Estimates from a network trained on simulations for known or invented materials.

We ran ML-r2SCAN on LaRh2Zn (space group R-3m) and found that its Young modulus is 102 GPa.